Estimates, from a fitted model

Columns: ML-estimated energy of formation [eV/atom]; ML-estimated volume per atom [Å³]; ML-estimated thermal conductivity [W/(m K)]; ML-estimated rigidity modulus [gigapascals]
Eu5Ag3: -0.28 33 4.8 11.5
GaCo2: -0.19 11.7 19 64
EuBr3 [Cmcm]: -2.03 30 1.1 11.3
K2SiBr6: -1.44 31 0.54 6.4
F4InK: -2.90 15.9 2.8 18.6
FeGe0.6Mn0.4Se: -0.38 16.8 2.9 34.7
Zn(PF6)2: -2.75 12.9 1.4 11.1
YRu5: -0.05 16.3 23 86
LaRu: -0.23 23 26 24.0
Y2Co: -0.16 24 1.9 13.9
PdCoGa: -0.40 13.2 20 55
Sr15Al3Hg4: -0.28 39 3.7 10.9
Ag12As4S13: -0.16 21 0.33 7.6
Be2ZnIn3N5: -0.38 11.5 8 82
Cu13Pd126: -0.04 14.5 71 52
CsAuBr4: -0.88 36 0.39 4.68